Estimated by a model fitted to DFT

## I41/amd Sn(110) on F-43m BP(111)A
surrogate r²SCAN+rVV10 results
remark: this method failed a lab check: work of separation
work of separation: 1.5 J/m^2

## CuAu(101)/CrB-type NbB(010)
surrogate r²SCAN+rVV10 results
remark: this method has passed no lab check, and failed one on pairs that react
work of separation: 3.5 J/m^2